formula & symmetry & theory & result \\
\hline
AlCrGaO6 & Pm & ML-r²SCAN & cohesive energy 5.2 eV/atom \\
Hf$_6$IrGe$_2$ & No. 189 & ML-r²SCAN & lowest plasma frequency 2.4 eV \\
Li2CuCoO4 & P2/c & ML-r2SCAN+U & largest atomic moment 1.1 μB \\
Y2Al13CoAu & Amm2 & ML-r²SCAN & hydrostatic bulk modulus 92 GPa \\